Q: What does ML-DD-r2SCANH give for BaYSb3Pd2S9 [Pmn21]?
A: The predicted electronic band gap is 1.63 eV.